Learned estimates of DFT results for real and hypothetical materials (not simulated directly):

With ML-DFT (r2SCAN), we obtain for Hf6Pd7Zn16 (Fm-3m) a real part of the dielectric constant at a wavelength of 633 nm of -6.4.